Approximate values from a learned model for materials that may not exist (not simulated directly)

Calculations on Sr$_{3}$MoO$_{6}$ in R$\bar{3}$, rhombohedral with ML-DFT (r2SCAN) yield a Poisson ratio of 0.339.
With ML-DFT (r2SCAN), we obtain for Sc2Ti2GeSi in P4mm a Poisson ratio of 0.248.
Calculations on Hf14Sc4TaIn14Ir26 in P4/mmm with ML-DFT (r2SCAN) yield a Poisson ratio of 0.309.
With ML-DFT (r2SCAN), we obtain for La$_{2}$RhSnN in P2$_{1}$/m, monoclinic a Poisson ratio of 0.343.
Calculations on NiPtGa in P6$_{3}$/mmc, hexagonal with ML-DFT (r2SCAN) yield a Poisson ratio of 0.379.
With ML-DFT (r2SCAN), we obtain for La$_{5}$ZnSn$_{3}$ in P6$_{3}$/mcm, hexagonal a Poisson ratio of 0.280.
Calculations on CuB2Te4 in C2/m with ML-DFT (r2SCAN) yield a Poisson ratio of 0.266.
With ML-DFT (r2SCAN), we obtain for HfNi4P2 in P42/mnm a Poisson ratio of 0.321.
With ML-DFT (r2SCAN), we obtain for LaYSbZn in P4mm, tetragonal a Poisson ratio of 0.277.
With ML-DFT (r2SCAN), we obtain for SmRhGa in P$\bar{6}$2m, hexagonal a Poisson ratio of 0.361.
Calculations on La$_{2}$Rh$_{3}$ZnP$_{4}$ in P$\bar{4}$m2, tetragonal with ML-DFT (r2SCAN) yield a Poisson ratio of 0.319.
Calculations on Sc$_{2}$GaAl in Amm2, orthorhombic with ML-DFT (r2SCAN) yield a Poisson ratio of 0.240.
Calculations on CuHgZn$_{2}$Se$_{4}$ in I$\bar{4}$2m, tetragonal with ML-DFT (r2SCAN) yield a Poisson ratio of 0.372.
With ML-DFT (r2SCAN), we obtain for Cr$_{2}$IrMg in P4/mmm, tetragonal a Poisson ratio of 0.220.
With ML-DFT (r2SCAN), we obtain for Y5Cu4Zn in P4/mmm a Poisson ratio of 0.286.
Calculations on MoAlSi in C2 with ML-DFT (r2SCAN) yield a Poisson ratio of 0.226.
Calculations on Sc$_{2}$NbSi$_{3}$Sn$_{3}$ in C222, orthorhombic with ML-DFT (r2SCAN) yield a Poisson ratio of 0.205.
With ML-r2SCAN+U, we obtain for MoTi$_{2}$TeO$_{7}$ in P$\bar{1}$, triclinic a Poisson ratio of 0.236.
With ML-DFT (r2SCAN), we obtain for Ca2Co2Sb in C2/c a Poisson ratio of 0.256.
Calculations on Ba$_{4}$Co$_{2}$SiSb$_{2}$O$_{14}$ in Fm$\bar{3}$m, cubic with ML-DFT (r2SCAN) yield a Poisson ratio of 0.260.
With ML-DFT (r2SCAN), we obtain for BaP$_{2}$Ge in Pmmn, orthorhombic a Poisson ratio of 0.284.
Calculations on Be$_{3}$Se$_{2}$S in P2, monoclinic with ML-r2SCAN+rVV10 yield a Poisson ratio of 0.220.
With ML-DFT (r2SCAN), we obtain for MnAl$_{3}$Ga$_{2}$Co$_{3}$Mo$_{3}$ in Cm, monoclinic a Poisson ratio of 0.263.
With ML-DFT (r2SCAN), we obtain for YAgGe in P6$_{3}$mc, hexagonal a Poisson ratio of 0.259.